Estimates for ideal, clean interfaces

We ran ML-predicted r²SCAN+rVV10 on I41/amd MoB(001) on P63/mmc V2AlC(10-10) and found that its work of interfacial separation is 2.6 J m⁻². When ThNi2 (0001) covered by TiRe (100) is calculated with ML-predicted r²SCAN+rVV10, the work of interfacial separation is 5.5 J m⁻². When Pm-3m ThRh3(100) on Pm-3m YbPd(110) is calculated with ML-predicted r²SCAN+rVV10, the work of interfacial separation is 3.4 J m⁻². When I-42d AgInTe2(001) on Fm-3m CdO(100) is calculated with ML-predicted r²SCAN+rVV10, the work of interfacial separation is 0.4 J m⁻². We ran ML-predicted r²SCAN+rVV10 on Zr5Al3C (10-11) covered by Y5Si3 (10-10) and found that its work of interfacial separation is 2.7 J m⁻². When In (001) covered by Y2BiO2 (001) is calculated with ML-predicted r²SCAN+rVV10, the work of interfacial separation is 2.2 J m⁻². We ran ML-predicted r²SCAN+rVV10 on W5Si3 (110) covered by PtSb (10-10) and found that its work of interfacial separation is 2.6 J m⁻². We ran ML-predicted r²SCAN+rVV10 on an Os (0001) coating on TiO2 (110) (rutile type) (remark: this method failed a lab check: a work of adhesion's change between two substrates) and found that its work of separation (WoS) is 1.4 J m⁻². When HfSi (001) covered by FeCo (110) is calculated with ML-predicted r²SCAN+rVV10, the work of interfacial separation is 3.5 J m⁻². We ran ML-predicted r²SCAN+rVV10 on MgSe2 (100) covered by Ba2SnO4 (001) and found that its work of interfacial separation is 0.4 J m⁻². When P-3m1 Ti2O(10-10) on R-3m PtCoO2(01-12) is calculated with ML-predicted r²SCAN+rVV10, the work of interfacial separation is 4.7 J m⁻². When P42/mnm GeO2(110) on R3m CsGeI3(11-20) is calculated with ML-predicted r²SCAN+rVV10, the work of interfacial separation is 0.4 J m⁻². When LiCl (100) covered by AgCuS (010) is calculated with ML-predicted r²SCAN+rVV10, the work of interfacial separation is 0.2 J m⁻². When BiAlO3 (11-20) covered by InAs (110) is calculated with ML-predicted r²SCAN+rVV10, the work of interfacial separation is 0.9 J m⁻². We ran ML-predicted r²SCAN+rVV10 on Nb2Se (001) covered by Nb3Se4 (11-20) and found that its work of interfacial separation is 0.6 J m⁻². When a Cd (0001) coating on TiSi2 (010) (C49 type) is calculated with ML-predicted r²SCAN+rVV10 (remark: this method has passed no lab check, and failed one on pairs that react), the work of separation (WoS) is 1.5 J m⁻². We ran ML-predicted r²SCAN+rVV10 on a Co (0001) coating on wurtzite-type GaN (11−20) (remark: this method failed its lab check) and found that its work of separation (WoS) is 2.4 J m⁻². We ran ML-predicted r²SCAN+rVV10 on bcc W (110) covered by Ru5Si3 (110) and found that its work of interfacial separation is 5.1 J m⁻². We ran ML-predicted r²SCAN+rVV10 on Ba2OTe (001) covered by Pd7Se4 (010) (remark: this method failed a lab check: work of separation) and found that its work of interfacial separation is 1 J m⁻². When cubic ZrO2 (111) covered by B6As (0001) is calculated with ML-predicted r²SCAN+rVV10, the work of interfacial separation is 2.4 J m⁻². When ZrMo2O8 (001) covered by BaSiN2 (010) is calculated with ML-predicted r²SCAN+rVV10, the work of interfacial separation is 0.7 J m⁻². We ran ML-predicted r²SCAN+rVV10 on Fm-3m Ni(110) on I4/mmm ZrH2(101) and found that its work of interfacial separation is 3.3 J m⁻². When Pa (110) covered by NdSb (100) is calculated with ML-predicted r²SCAN+rVV10, the work of interfacial separation is 1.9 J m⁻². When SrHg (100) covered by NdHg (110) is calculated with ML-predicted r²SCAN+rVV10, the work of interfacial separation is 1.5 J m⁻².